Calculated results with some random noise added

{"compound": "HfZrO4", "space_group": "Pc", "system": "substitutional Al on the Zr site as a nearest neighbour of the La-on-Zr substitution, an ordered alloy", "method": "approximate HSE06", "remark": "the host may rearrange around Al_Zr–La_Zr(0)", "energy gain upon Al_Zr(0) + La_Zr(0) → Al_Zr–La_Zr(0) [eV]": 1.65}
{"compound": "quartz-type GeO2", "system": "Hf substituting for Ge next to substitutional Y on the Ge site", "method": "approximate HSE06", "remark": "the host may rearrange around Hf_Ge–Y_Ge(+1); a lower state of Hf_Ge–Y_Ge(+1) may be missing; Y_Ge can rearrange into a lower defect; the host may rearrange around Y_Ge(+1)", "energy lowering upon pairing, Hf_Ge(0) + Y_Ge(+1) → Hf_Ge–Y_Ge(+1) [eV]": 0.46}